Every entry in this file is a machine-learned estimate of what the listed functional would return, not a calculated or measured result. Some random noise has been added.

For the Ca-on-Ge substitution paired with the Li_Ge substitutional defect at nearest-neighbour distance in SiGe, ordered as zinc blende (the real alloy is random), we find the ML-predicted HSE06 neutral-pair binding energy to be about 2.74 eV.
The ML-predicted HSE06 value of the neutral binding energy (referenced to the two isolated neutral defects, positive if pairing is favoured) for Ca at a site normally held by Ge directly beside the Pd_i defect in Ge is about 1.9 eV.
ML-predicted HSE06 capture energy (drop in energy on adding one neutral interstitial to the neutral cluster) for the Ti_i defect bound to a cluster of one Be substituted next to a vacancy in silicon: 3.2 eV.
Using ML-predicted HSE06, we find that the pair dissociation energy (energy needed to split the neutral pair into isolated neutral defects) for the 1NN complex of interstitial Zn with B at a site normally held by Si in SiGe, ordered as zinc blende (the real alloy is random) is 1.3 eV.
For an extra Hf atom between lattice sites added to the Ga3V complex in germanium, the ML-predicted HSE06 capture energy (drop in energy on adding one neutral interstitial to the neutral cluster) is 2.4 eV.
The ML-predicted HSE06 functional places the trap binding energy (last interstitial only, all species neutral, positive if trapped) for the defect in Ge made by adding one O atom in an interstitial position to the dopant-decorated vacancy SeV at 1.9 eV.
Property: binding energy (energy released when two neutral defects form a neutral pair); system: a defect pair in Ge with one Li atom in place of a host Ge atom next to substitutional Cu; ML-predicted HSE06 value: about 1.5 eV.
Applied to Cl on a host lattice site with Al occupying one Si site as its nearest neighbour in Si, ML-predicted HSE06 gives the pairing energy (isolated neutral defects minus neutral pair, positive if bound) as 2.1 eV.
In this work, the neutral-pair binding energy (positive when the pair is more stable than its separate neutral parts) for substitutional O on the Ge site paired with F on a host lattice site at nearest-neighbour distance in Ge at the ML-predicted HSE06 level is 1.65 eV.
The ML-predicted HSE06 value of the interstitial detachment energy (cost of moving the added interstitial far from the cluster, all species neutral) for interstitial Na held at the As2V complex in Ge (Fd-3m) is 1.6 eV.
In the ML-predicted HSE06 description of Si with substitutional Cd sitting right next to the Ni interstitial (remark: all defects neutral), the defect-pair binding energy is about 1.5 eV.
Checked the ML-predicted HSE06 pair binding energy for a single Zn atom replacing Ge and Nb on the Ge sublattice on neighbouring sites in Ge (Fd-3m) (remark: all defects neutral) and got 1.1 eV.
The entry for the defect in silicon made by adding a single S interstitial to a vacancy whose nearest neighbours include two B (remark: all defects neutral) records the ML-predicted HSE06 stepwise interstitial binding energy as 5.8 eV.
The ML-predicted HSE06 functional places the total binding energy for the vacancy-centred SnN3V cluster in germanium (remark: all defects neutral) at 5.4 eV.
